Within ML-r²SCAN, BaCa7Ti16O40 (Fmm2, no. 42) is found to have a predicted band-gap energy of 3.35 eV. Mg2SnSbPd2 (Cmce, no. 64) was studied in ML-r²SCAN, where its shear modulus G equals 29.5 GPa. Within ML-r²SCAN+rVV10, a cubic ZrC(100)/trigonal Mg4Ta2O9(0001) junction (remark: this method failed a lab check) is found to have a work of separation per unit area of 0.89 J/m^2. Within ML-HSE, a neutral missing O atom (v_O) in Na2W2O7 (P-1, no. 2) (oxygen-rich environment) is found to have an E_form of 4.85 eV. A missing Cd atom (v_Cd) in CdC4As2H4Cl2 (C2/m, no. 12) was studied in ML-HSE (remark: further charges may be stable), where its (1+/0) donor level above the valence band equals 0.61 eV. Zn2Ni3O8 (C2/m, no. 12) was studied in ML-r²SCAN, where its ε_s equals 14.7. Within ML-r²SCAN with HSE06 band edges, LaPt2/α-Ga2O3(0001) (remark: this method failed a lab check) is found to have an n-type SBH of 0.49 eV. Within ML-HSE06 with spin–orbit coupling, the interface of In0.5Ga0.5As0.9375Sb0.0625 with Ga0.3125Al0.6875As0.875P0.125, strained to In0.75Ga0.25As (001) (remark: this method failed a lab check) is found to have a conduction band offset ΔE_c (positive if lower in In0.5Ga0.5As0.9375Sb0.0625) of 0.68 eV.